Machine-learning estimates, not calculations

compound  theory  remark  ideal work of separation [J m⁻²]
body-centered tetragonal In(110)/monoclinic YTaO4(11-1) junction  ML-predicted r2SCAN+rVV10  this method failed a lab check: work of separation  0.41